Within ML-r2SCAN and r2SCAN+rVV10, Br5Pa (No. 15) is found to have an ω_LO,max of 248 cm-1.

GeAsP (P21) was studied in ML-r2SCAN+rVV10 and r2SCAN, where its ω_LO,max equals 386 cm-1.

CsAg3Se2 (C2/m) was studied in ML-r²SCAN, where its ω_LO,max equals 177 cm-1.

Within ML-r2SCAN and HSE06, C6H14Cl5MoN2O2 (No. 2) is found to have an ω_LO,max of 3430 cm-1.

F8O2V2Zn (No. 2) was studied in ML-r2SCAN+rVV10 and r2SCAN, where its ω_LO,max equals 1139 cm-1.

spinel Cl4Li2Zn was studied in ML-r²SCAN, where its ω_LO,max equals 364 cm-1.

Within ML-r2SCAN and r2SCAN+rVV10, CoTa2O6 (Cm) is found to have an ω_LO,max of 924 cm-1.

Fe2HfO6Pt (No. 14) was studied in ML-r2SCAN+U and HSE06, where its ω_LO,max equals 753 cm-1.

Within ML-r2SCAN+rVV10 and r2SCAN, CdGeTe2 (No. 8) is found to have an ω_LO,max of 192 cm-1.

F6RaSrZn (No. 74) was studied in ML-r²SCAN, where its ω_LO,max equals 490 cm-1.

Al2In4Te5Se4 (P31c) was studied in ML-r2SCAN and r2SCAN+rVV10, where its ω_LO,max equals 402 cm-1.

Within ML-r2SCAN and r2SCAN+rVV10, SrAg2SnSe2S2 (C2) is found to have an ω_LO,max of 360 cm-1.

FeNiSb2Ti2 (No. 160) was studied in ML-r²SCAN, where its ω_LO,max equals 337 cm-1.

NiO3Pu (No. 2) was studied in ML-r2SCAN+U and HSE06, where its ω_LO,max equals 651 cm-1.

Within ML-r2SCAN+rVV10 and r2SCAN, Ag2BaGeS2Se2 (No. 5) is found to have an ω_LO,max of 395 cm-1.

F8O2SnV2 (No. 2) was studied in ML-r2SCAN+rVV10 and r2SCAN, where its ω_LO,max equals 1099 cm-1.

Hf2CrSn2RuO12 (P-1) was studied in ML-r²SCAN, where its ω_LO,max equals 784 cm-1.

Within ML-r²SCAN, Hf6La2O21Th3 (No. 12) is found to have an ω_LO,max of 725 cm-1.

Within ML-r2SCAN and r2SCAN+rVV10, K6TaPb4Cl21 (P-1) is found to have an ω_LO,max of 313 cm-1.

Within ML-r2SCAN+rVV10 and PBEsol, AuFrGd2Se4 (No. 63) is found to have an ω_LO,max of 201 cm-1.

Within ML-r2SCAN+U and HSE06, AsCe2Cl11Cs4Mn2 (No. 12) is found to have an ω_LO,max of 292 cm-1.

O5Pb3Si (No. 4) was studied in ML-r²SCAN, where its ω_LO,max equals 991 cm-1.

As5Ca6P15S4Sn10 (No. 121) was studied in ML-r2SCAN+rVV10 and r2SCAN, where its ω_LO,max equals 415 cm-1.

Within ML-r2SCAN and r2SCAN+rVV10, Ba2GeTe3 (C2/c) is found to have an ω_LO,max of 179 cm-1.